Learned estimates of DFT results for real and hypothetical materials (not calculations):

crystal, symmetry, theory, maximum longitudinal piezoelectric coefficient e33* [C/m2]
RbB3O5, Pna21, ML-r²SCAN, 0.2
orthorhombic Sn₃In₆Mn₇LiO₂₆, Cmc2₁, ML-r²SCAN+U and HSE06, 0.5
LiBe2InTe4, I-4, ML-r²SCAN+rVV10 and r²SCAN, 0.1
Sr5CaAl2O8F2, Fmm2, ML-r²SCAN, 0.3
cubic Zn₂₆PbS₂₇, F4̄3m, ML-r²SCAN, 0.1
orthorhombic GaCaH₅, Pna2₁, ML-r²SCAN, 0.5
rhombohedral ThNdB₂CN₃, R32, ML-r²SCAN, 0.7
rhombohedral GdYO₃, R3c, ML-r²SCAN, 0.7